Approximate values: calculated results with some random noise added.

For Hf diffusing interstitially in rhombohedral LiTaO$_3$ (q = +4), the approximate HSE06 hybrid DFT (0 0 1) in-plane migration barrier is about 4.57 eV.
For the 2D heterostructure In2Se3-tet/PtSeTe, the ΔE$_c$ (In$_2$Se$_3$-tet relative to PtSeTe) at the approximate r²SCAN+rVV10 with HSE06 band edges level of theory is -0.37 eV.
For RbHoSe$_2$(10$\bar{1}$4) grown on Cs$_2$PtC$_2$(10$\bar{1}$0) (remark: 4f levels left out), we find the approximate r²SCAN+rVV10 with HSE06 band edges ΔE$_v$ (RbHoSe$_2$ relative to Cs$_2$PtC$_2$) to be about -2.0 eV.
We report the approximate HSE06 hybrid DFT transition level (3+/4+) above E$_v$ for Mo$_{\mathrm{In}}$–Sn$_{\mathrm{In}}$ in cubic In$_2$O$_3$ as 1.19 eV.
We consider a ZrVSi/α-Ga$_2$O$_3$(0001) stack (remark: this method failed its lab check), for which the approximate r²SCAN with HSE06 band edges Schottky barrier Φ$_p$ is about 4.6 eV.
In approximate HSE06 hybrid DFT, the pairing energy for La$_{\mathrm{Hf}}^{+}$ + Ti$_{\mathrm{Hf}}^{0}$ → (La$_{\mathrm{Hf}}$–Ti$_{\mathrm{Hf}}$)$^{+}$ (positive means attraction) associated with La$_{\mathrm{Hf}}$–Ti$_{\mathrm{Hf}}$ in hafnon (HfSiO$_4$) is 0.04 eV.
